Estimates for ideal, clean interfaces

DyH₂(110) grown on K₂S(111); ML-estimated r2SCAN+rVV10 (remark: this method failed a lab check: work of separation); work of separation: 0.41 J/m²
LaZn(110) grown on Au(111); ML-estimated r2SCAN+rVV10; work of separation: 2.72 J/m²
TaAs₂(201̄) grown on Cu(111); ML-estimated r2SCAN+rVV10; work of separation: 2.42 J/m²
Nb₃Au(111) grown on Ti₂O(0001); ML-estimated r2SCAN+rVV10; work of separation: 4.22 J/m²